Machine-learning estimates, not calculations

Formula & Space group & Case & Functional & Remark & Result \\
\hline
2H-MoS2 & P63/mmc & Fe_Mo-Nb_Mo pair & surrogate HSE06 & - & binding energy of the pair in charge state -1 -0.13 eV \\
zinc-blende CdTe & - & W_Cd-V_Cd pair [+2] & ML-r2SCAN & - & migration barrier 1.97 eV \\
zinc-blende SiGe & - & nearest-neighbor pair of a Se atom occupying a Ge site and As in place of one Si atom, an ordered alloy & estimated HSE06 & - & binding energy (positive if they attract) (Fermi level at the valence band's top) -0.72 eV \\
α-quartz SiO2 & P3221 & Y on Si's site next to Zr on Si's site & estimated HSE06 & - & binding energy (positive if they attract) (Y_Si(-1) + Zr_Si(0) → Y_Si–Zr_Si(-1)) -0.08 eV \\
m-HfO2 & - & P at an O site next to a N interstitial & surrogate HSE06 & shallow levels aren't counted & +1/0 level, VBM-referenced 2.92 eV \\
Ta & Im-3m & Te_Ta-V_Ta pair, bcc & estimated r2SCAN & - & migration barrier 1.12 eV \\
rutile SnO2 & P42/mnm & 1NN complex of Mg on the Sn sublattice with Ta at a site normally held by Sn & surrogate HSE06 & shallow levels aren't counted & ε(+1/0) − E_V 0.52 eV \\
baddeleyite (ZrO2) & - & Sr occupying one Zr site and the Ta_Zr substitutional defect side by side & ML-predicted HSE06 & - & E_B (neutral) 3.42 eV \\